amorphous Ca64Ni36 oxynitride with 80% N by ML-r2SCAN+rVV10 (remark: a learned potential made the glass) -> ρ 3.51 g/cm3
Ca6TaV3Cu12Mo2O6 [P-1] by ML-r²SCAN -> shear elastic modulus 56 GPa
KSr2HgSnH [P3m1], (01-11) surface by ML-r²SCAN -> surface energy 0.43 J/m2
C$_{11}$H$_{13}$BrN$_{2}$O$_{2}$ [P2$_{1}$] by ML-r2SCAN+rVV10 -> predicted energy gap 3.51 eV
W$_{8}$Si$_{15}$P [P4mm] by ML-r²SCAN -> B$_{0}$ 234 GPa
HfZnAs2 [I-42d], interstitial As by ML-HSE (remark: further charges may be stable) -> E(+/0) - E$_{VBM}$ 0.67 eV
PdNa$_{4}$P$_{2}$O$_{8}$ [P-1], neutral O vacancy ($\mathrm{V_{O}}$), μ_O at the O-rich limit by ML-r2SCAN+rVV10 -> ΔE$_{f}$ 4.20 eV
Sn(100) on a CaTiO$_{3}$(100) substrate by ML-r2SCAN+rVV10 (remark: this method failed a lab check) -> work of separation 0.63 J/m2
Fm-3m CeO2(110) on I4/mmm Rb2CaH4(001) by ML-r2SCAN+rVV10 with HSE06 band edges -> barrier height for holes going from the film to the substrate -0.89 eV
Cr$_{3}$Al$_{3}$TiTeO$_{12}$ [C2/m] by ML-r2SCAN+U and HSE06 -> low-frequency dielectric constant 14.1
CdSTe (75% Te)/CdSTe (87.5% Te), strained to Cd$_{0.8125}$Mg$_{0.1875}$Te (001) by ML-HSE06+SOC (remark: this method failed a lab check) -> barrier height for electrons going from the first layer to the second layer 0.10 eV
AlSc$_{3}$N$_{4}$ [P3m1], neutral N vacancy ($\mathrm{V_{N}}$), μ_N at the N-rich limit by ML-r²SCAN -> ΔE$_{f}$ 3.07 eV
HfOs contact to β-Ga$_{2}$O$_{3}$(100) by ML-r²SCAN -> interfacial energy -1.78 J/m2
CrNa$_{2}$O$_{4}$ [C2/m] by ML-r2SCAN+U -> predicted energy gap 3.06 eV
amorphous SnSbSe (atomic ratio Sn:Sb:Se = 28:16:56) by ML-r²SCAN (remark: a learned potential made the glass) -> static dielectric constant ε$_{0}$ 32.6
Sr$_{2}$InCl$_{5}$ [I4/mcm], (001) surface by ML-r2SCAN+rVV10 -> valence band maximum below the vacuum level 6.44 eV
BiLaO$_{3}$ [Pnma], (121) surface by an ML model of the study of adsorption in HSE06 (starting from r2SCAN's structures) -> energy of hydrogen adsorption with the Heyd–Scuseria–Ernzerhof (HSE06) functional 0.23 eV
KAsTeO6 [Imma] by ML-HSE -> predicted energy gap 2.50 eV
InSc4N3 [P63/mmc], (21-30) surface by ML-r²SCAN -> surface energy 1.68 J/m2
Ti$_{2}$Pd contact to BP(110) by ML-r2SCAN with HSE06 band edges (remark: this method failed a lab check) -> E$_{c}$ − E$_{F}$ at the interface 1.12 eV
C$_{2}$H$_{5}$CdN$_{3}$O$_{5}$Se [P-1] by ML-r2SCAN+rVV10 (remark: without LO-TO splitting) -> maximum zone-center phonon frequency (no LO-TO splitting) 3618 cm-1
Na3Ca2SbO6 [C2/m] by ML-r²SCAN -> electron band mass 0.44 m_e
AgKRbAs [P2$_{1}$/m] by ML-r2SCAN+rVV10 -> electron band mass 0.35 m_e
C49 ZrSi$_{2}$(010)/hexagonal MoS$_{2}$(0001) interface by ML-r2SCAN+rVV10 (remark: this method failed a lab check) -> work of separation 1.36 J/m2